Q: What does ML-hybrid DFT (HSE06) give for a-S$_{58}$As$_{23}$Ge$_{19}$ (remark: a learned potential made the glass)?
A: The estimated band gap excluding tail states is 2.8 eV.

Task: estimate the ML-r²SCAN+D3 result for a-Se$_{59}$Te$_{21}$Ge$_{20}$ (remark: a learned potential made the glass).
Answer: estimated band gap excluding tail states 1.5 eV

Task: estimate the ML-r²SCAN+D3 result for amorphous Ge33Sb18Te49 (remark: a learned potential made the glass).
Answer: estimated band gap excluding tail states 0.9 eV

Q: What does ML-hybrid DFT (HSE06) give for amorphous Si69Al26Ti5 oxide (remark: a learned potential made the glass)?
A: The estimated bandgap energy with band tails included is 4.8 eV.

Q: What does ML-r²SCAN+D3 give for a-Te$_{37}$Ge$_{36}$S$_{15}$Se$_{12}$ (remark: a learned potential made the glass)?
A: The estimated band gap excluding tail states is 1.1 eV.

Q: What does ML-r²SCAN+D3 give for a-As$_{37}$Se$_{35}$S$_{20}$Ge$_{8}$ (remark: a learned potential made the glass)?
A: The estimated band gap excluding tail states is 1.8 eV.

Q: What does ML-r²SCAN+D3 give for a-Ga$_{40}$Se$_{26}$Te$_{25}$Sb$_{9}$ (remark: a learned potential made the glass)?
A: The estimated band gap excluding tail states is 1.6 eV.

Task: estimate the ML-hybrid DFT (HSE06) result for a-Se$_{54}$Te$_{21}$Ge$_{13}$Ga$_{12}$ (remark: a learned potential made the glass).
Answer: estimated band gap excluding tail states 1.8 eV

Task: estimate the ML-DFT (r2SCAN) result for amorphous Sc30Au25Si24Ta21 oxide (remark: a learned potential made the glass).
Answer: estimated bandgap energy with band tails included 3.1 eV

Task: estimate the ML-r²SCAN+D3 result for a-Te$_{44}$As$_{35}$Sb$_{21}$ (remark: a learned potential made the glass).
Answer: estimated band gap excluding tail states 1.0 eV

Task: estimate the ML-DFT (r2SCAN) result for a-Mg$_{0.39}$Si$_{0.33}$Sr$_{0.28}$O$_{0.95}$N$_{0.25}$ (remark: a learned potential made the glass).
Answer: estimated bandgap energy with band tails included 2.9 eV

Q: What does ML-r²SCAN+D3 give for a-Te$_{71}$Si$_{20}$Ga$_{9}$ (remark: a learned potential made the glass)?
A: The estimated band gap excluding tail states is 1.2 eV.